Surrogate-model predictions

* silicon, Pd on Si's site next to Zn on Si's site: ML-predicted HSE06 (remark: shallow levels aren't counted) ε(0/-1) referenced to the valence band edge 0.93 eV